According to ML-r2SCAN+rVV10 on a learned potential's paths, P vacancy (Vac_P) diffusion in In10Sb3As7P8 (space group #1) (ion charge: 3, path: the easiest) has a migration barrier of 1.67 eV.
According to ML-r2SCAN+rVV10, the Ta2Se/ML HfSe2 contact has a unrelaxed work of separation of 0.38 J/m².
According to ML-r²SCAN, the (107) surface of hafnium tungsten boride HfW2B (space group #59) has a work function of 4.49 eV.
At the ML-r²SCAN level, MgGa (space group I41/a) shows a phonon-limited resistivity at 300 K of 25.1 μΩ cm.